Machine-learning estimates, not calculations

1. tetragonal BaHCl(001) with a cubic LaZn(100) overlayer: ML-r²SCAN+rVV10 (remark: this method failed a lab check: work of separation) interface separation energy 0.4 J m⁻²